This document contains no calculations or measurements, only machine-learned estimates of what each named method would give. Some random noise has been added.

The pairing energy (isolated neutral defects minus neutral pair, positive if bound) obtained with ML-predicted HSE06 for the Y monovacancy as a nearest neighbour of W on the Y sublattice in bixbyite Y2O3 is 4.5 eV.
In the ML-predicted HSE06 description of the nearest-neighbour pair of Bi occupying one P site and Li occupying one Ga site in zinc-blende GaP (remark: all defects neutral), the defect-defect binding energy is 1.0 eV.
The ML-predicted HSE06 prediction for the neutral-pair binding energy of As on the N sublattice directly beside Ta occupying one Al site in AlN is about 0.41 eV.
In the case of a single Au atom replacing Hf in the first coordination shell of the Hf monovacancy in polar orthorhombic HfO2, the binding energy (drop in energy from two distant neutral defects to one neutral pair) from ML-predicted HSE06 is about 1.2 eV.
The ML-predicted HSE06 result for the neutral binding energy (referenced to the two isolated neutral defects, positive if pairing is favoured) of the Ag_Ga substitutional defect with a single Ti interstitial as its nearest neighbour in wurtzite GaN is 5.4 eV.
The entry for the nearest-neighbour configuration of a single B interstitial and the F interstitial in rhombohedral LaAlO3 records the ML-predicted HSE06 neutral-pair binding energy as about 5.7 eV.
With exchange and correlation described by ML-predicted HSE06, the neutral-state binding energy for an extra Ta atom on the monolayer adjacent to one C atom adsorbed on the sheet in monolayer MoSe2 is about 0.9 eV.
We report the ML-predicted HSE06 binding energy (neutral pair relative to its separate neutral parts, positive if bound) for substitutional Si on the La site immediately neighbouring the Sb-on-O substitution in hexagonal La2O3 as 3.8 eV.
The pair stabilization energy (energy saved by combining two neutral defects into a neutral complex) for the Fe interstitial immediately neighbouring substitutional Fe on the Mg site in rock-salt MgO, according to ML-predicted HSE06, is 2.43 eV.
Next is substitutional N on the O site and F on the O sublattice in adjacent positions in the hexagonal La2O3 lattice (remark: all defects neutral), where ML-predicted HSE06 puts the pairwise binding energy at about 3.6 eV.
Note on the B monovacancy paired with the Pt_i defect at nearest-neighbour distance in bulk hexagonal BN: pairing energy (isolated neutral defects minus neutral pair, positive if bound) with ML-predicted HSE06 is 7.3 eV.
The ML-predicted HSE06 value of the binding energy (neutral pair relative to its separate neutral parts, positive if bound) for the first-neighbour pair formed by the Be_Si substitutional defect and substitutional Bi on the N site in orthorhombic Si2N2O is 4.0 eV.
For the nearest-neighbour configuration of a single Sn atom replacing Zn and substitutional H on the Te site in zinc-blende ZnTe, ML-predicted HSE06 gives the pair stabilization energy (energy saved by combining two neutral defects into a neutral complex) as 2.6 eV.
The ML-predicted HSE06 prediction for the pair binding energy (neutral charge states, negative if unbound) of the nearest-neighbour pair of the La_Ga substitutional defect and a single B atom replacing Ga in β-Ga2O3 is 0.9 eV.
Based on ML-predicted HSE06, the complex binding energy (sum of the two neutral formation energies minus that of the neutral pair) for the nearest-neighbour configuration of a single Re atom replacing Ce and one Mo atom in an interstitial position in CeO2 is estimated at 2.7 eV.
[ML-predicted HSE06] The binding energy (cost of moving the two defects far apart, all species neutral) for the nearest-neighbour pair of Sb on the Al sublattice and substitutional Ca on the Al site in θ-Al2O3 is 5.9 eV.
We report the ML-predicted HSE06 pair binding energy for the first-neighbour pair formed by substitutional vanadium on the Al site and one Pd atom in an interstitial position in θ-Al2O3 (remark: all defects neutral) as about 2.03 eV.
If ML-predicted HSE06 is used for zinc-blende InP containing a single B atom replacing In and Sb at a site normally held by P as nearest neighbours, the resulting pair binding energy (energy of the isolated neutral defects minus that of the neutral pair) is 0.83 eV.
